Estimates, from a fitted model

# ML-estimated band gap [eV]; ML-estimated Young's modulus [GPa]; ML-estimated highest optical phonon frequency [cm⁻¹]; ML-estimated atomic volume [Å³]
RbSiBiSe₄ 1.58 27.9 456 30.0
BCuOS 3.50 120 1181 12.54
AgMg₄V₃O₁₂ 2.75 138 912 11.62
yttrium sesquiselenide (Cc) 2.10 67 226 27.2
K₂Zn₀.₉₄Cd₀.₀₆S₂ 3.73 33.0 333 26.7
Nd₂MnCuO₆ 1.11 166 634 11.51
HgI₀.₉₅Br₀.₀₅ 2.26 18.3 194 35.3
Sn₀.₇Ge₀.₃Se 0.92 41.8 206 25.7
RbLa₂AgSe₄ 2.02 53 182 29.6
AsOBr 3.47 25.9 701 22.8
Gd2NiPbO6 2.01 159 606 12.58
Ni₀.₀₂Pb₀.₉₈Pt₂O₄ 0.67 128 653 13.09
Fe₄As₁.₃Nb₀.₇O₁₁ 2.32 132 936 11.98
CdFHf₀.₉KO₃Zr₀.₁ 4.49 102 763 15.13
Ga₄Cd₂Te₂In₂Se₉ 2.03 47.6 261 27.5
ReI₄ 0.89 20.0 225 36.9
Ga₀.₀₃Fe₀.₉₇As₂O₄ 2.27 56 828 14.43
FK0.83Rb0.17 10.20 40.4 225 19.76
MnSiNi2O4 2.93 144 879 10.81
Ag₂CoPbS₄ 0.98 42.3 357 22.2
Li₁.₈Na₀.₂O 6.49 139 590 8.79
Ni2Nb2O7 2.57 194 841 10.92
Al₉Fe₂Ge₄HO₂₄ 3.94 236 1107 9.93
KBrO2 2.99 26.4 731 19.42